{"compound": "FeAl3Ga intermetallic", "space_group": "C2/c", "method": "ML-DFT-r2SCAN", "plasma frequency ω_p [eV]": 2.48}
{"compound": "sodium barium silver antimonide (Na2BaAg2Sb2)", "space_group": "R-3m", "system": "P in an interstitial position", "method": "an ML model of the study of a defect (r²SCAN, against HSE06's band edges)", "remark": "further charges may be stable", "E_form (mid-gap Fermi level, growth conditions favoring the defect) [eV]": 1.43}
{"compound": "Mg8InPt2 intermetallic", "space_group": "Immm", "system": "(100) surface", "method": "ML-DFT-r2SCAN", "surface energy [J m-2]": 0.92}
{"compound": "ordered Cd0.8Zn0.2S", "space_group": "R3m", "system": "paired Cd-on-S and S-on-Cd antisites, charge: 0", "method": "ML-DFT-r2SCAN", "antisite pair formation energy (nearby sites) [eV]": 4.49}